At the ML-r²SCAN+rVV10 level, Cu2ZnSnSe4(100)/ZrGa2(10-11) (P6/mmm) (remark: this method failed a lab check) shows a work of separation of 1.48 J/m². At the ML-DFT-r2SCAN level, ordered Mg0.5Hg0.5As2 (C2) shows a hole mass of 0.50 m_e.